Estimates from a network trained on simulations for possibly hypothetical materials (not calculations)

When a (100)-oriented B2S3 surface (space group P2_1/c, #14) (from the bulk band edges) is calculated with ML-r2SCAN+rVV10, the electron affinity is 4.05 eV.

When the (001) surface of Mn2Ni3O8 (space group C2/m) (from the bulk band edges) is calculated with ML-HSE06, the electron affinity is 5.13 eV.

When the (010) surface of Ge2SiF6 (space group Fmmm) (from the bulk band edges) is calculated with ML-HSE06, the electron affinity is 2.65 eV.

When a (101)-oriented BiIO2Sr surface (space group Cmcm, #63) (from the bulk band edges) is calculated with ML-r2SCAN, the electron affinity is 1.83 eV.

When a (010)-oriented HfMnNb2O8 surface (space group Cmmm, #65) (from the bulk band edges) is calculated with ML-HSE06, the electron affinity is 4.43 eV.

We ran ML-HSE06 on a (010)-oriented Mg3O2Se surface (space group Immm, #71) (from the bulk band edges) and found that its electron affinity is 1.20 eV.

We ran ML-HSE06 on a (110)-oriented HgMg2Te3 surface (space group Cc, #9) (from the bulk band edges) and found that its electron affinity is 3.91 eV.

When the (100) surface of CsKAl6O4N4 (space group P-421m) (from the bulk band edges) is calculated with ML-r2SCAN, the electron affinity is 0.77 eV.

When a (010)-oriented O2Zr surface (space group Cc, #9) (from the bulk band edges) is calculated with ML-r2SCAN, the electron affinity is 2.62 eV.

When a (001)-oriented B2O6W surface (space group P2/c, #13) (from the bulk band edges) is calculated with ML-r2SCAN, the electron affinity is 5.62 eV.

We ran ML-HSE06 on a (21-34)-oriented AlB3O6 surface (space group R-3, #148) (from the bulk band edges) and found that its electron affinity is 1.30 eV.

When a (10-14)-oriented B2CaHfO6 surface (space group R-3, #148) (from the bulk band edges) is calculated with ML-HSE06, the electron affinity is 1.41 eV.

We ran ML-HSE06 on a (311)-oriented F6K2Se surface (space group Fm-3m, #225) (from the bulk band edges) and found that its electron affinity is 1.80 eV.

We ran ML-r2SCAN+rVV10 on a (001)-oriented F6Sn2Sr surface (space group P-1, #2) (from the bulk band edges) and found that its electron affinity is 2.24 eV.

We ran ML-HSE06 on a (10-10)-oriented GeNaNd3Se7 surface (space group P6_3, #173) (from the bulk band edges) (remark: 4f levels left out) and found that its electron affinity is 3.19 eV.

We ran ML-HSE06 on a (01-12)-oriented AlF6Fr2K surface (space group R-3m, #166) (from the bulk band edges) and found that its electron affinity is -0.97 eV.

When a (001)-oriented Fe22Ni7O40 surface (space group C2, #5) (from the bulk band edges) is calculated with ML-HSE06, the electron affinity is 3.90 eV.

We ran ML-r2SCAN on a (21-34)-oriented O12TeY6 surface (space group R-3, #148) (from the bulk band edges) and found that its electron affinity is 2.06 eV.

When a (110)-oriented Ge2O5Sr surface (space group C2/c, #15) (from the bulk band edges) is calculated with ML-r2SCAN, the electron affinity is 4.38 eV.

We ran ML-HSE06 on a (010)-oriented Al4S3Te3 surface (space group Amm2, #38) (from the bulk band edges) and found that its electron affinity is 3.64 eV.

We ran ML-r2SCAN+rVV10 on a (101)-oriented SSb2Sr4 surface (space group I-42d, #122) (from the bulk band edges) and found that its electron affinity is 1.91 eV.

We ran ML-HSE06 on the (001) surface of HgCdZn2S4 (space group I-42m) (from the bulk band edges) and found that its electron affinity is 4.03 eV.

We ran ML-HSE06 on the (001) surface of SrY2WS7 (space group Cmcm) (from the bulk band edges) and found that its electron affinity is 4.43 eV.

When a (110)-oriented IrO4Pb2 surface (space group P4_2/mbc, #135) (from the bulk band edges) is calculated with ML-HSE06, the electron affinity is 3.24 eV.

When a (001)-oriented OSiSr3 surface (space group Pnma, #62) (from the bulk band edges) is calculated with ML-r2SCAN+rVV10, the electron affinity is 1.41 eV.

When the (1-22) surface of Sr2V2O7 (space group P-1) (from the bulk band edges) is calculated with ML-HSE06, the electron affinity is 3.28 eV.

When a (001)-oriented Bi2PSbSr6 surface (space group P2_1/c, #14) (from the bulk band edges) is calculated with ML-r2SCAN+rVV10, the electron affinity is 2.50 eV.

When a (100)-oriented As4Cu3Tb3 surface (space group I-43d, #220) (from the bulk band edges) is calculated with ML-r2SCAN (remark: 4f levels left out), the electron affinity is 3.39 eV.

We ran ML-HSE06 on a (110)-oriented CsF6Nb surface (space group P4_2/mcm, #132) (from the bulk band edges) and found that its electron affinity is 2.96 eV.

When a (001)-oriented As2C5MgSi3 surface (space group P-1, #2) (from the bulk band edges) is calculated with ML-r2SCAN, the electron affinity is 3.51 eV.

When a (10-10)-oriented C3Ga5N surface (space group P6_3/mmc, #194) (from the bulk band edges) is calculated with ML-r2SCAN, the electron affinity is 3.57 eV.

We ran ML-r2SCAN on a (0001)-oriented CsMo2O8Tl surface (space group P-3m1, #164) (from the bulk band edges) and found that its electron affinity is 3.10 eV.